# Output of a DFT surrogate for possibly hypothetical materials (not first-principles results)

## YB3O6 (R3c, no. 161)
ML-r²SCAN results
ε∞: 2.73

## MnSn2As3(PO4)6 (P1, no. 1)
ML-r2SCAN+U results
formation energy from the elements: -2.05 eV per atom

## amorphous Ni57Hf36Sc7 oxide
ML-r²SCAN results
remark: a learned potential made the glass
static relative permittivity: 16.5

## a-Si0.69Al0.18B0.13O1.845
ML-r²SCAN results
remark: a learned potential made the glass
static relative permittivity: 4.14

## BiAl0.25Sc0.75O3/KTa0.5Sb0.5O3 heterostructure, (001) orientation, at the in-plane lattice constant of SrTiO3
an ML model of a dielectric-dependent hybrid with spin–orbit coupling results
remark: this method failed a lab check
VBO (BiAl0.25Sc0.75O3 − KTa0.5Sb0.5O3): 1.46 eV

## MgV2O6 (C2/m), Si on V's site
ML-r2SCAN with HSE06 band edges results
remark: further charges may be stable
(0/-1) acceptor level above the valence band: 1.83 eV

## Ba3Mg2GeO7 (Fddd)
ML-r²SCAN results
effective mass (holes): 2.62 m_0

## Hg3NiF8 (Fddd, no. 70)
ML-r²SCAN results
effective mass (holes): 6.7 m_0